crystal, symmetry, case, functional, remark, result
Tc₅W₂Ge₂, No. 63, "pair of W_Ge and Ge_W antisite defects, charge: 0", ML-r2SCAN, -, energy to exchange two nearby atoms 0.52 eV
amorphous TiO2 on Si3Ge, -, -, ML-r²SCAN with hybrid band edges, a learned potential made the glass; this method failed a lab check, electron barrier 0.26 eV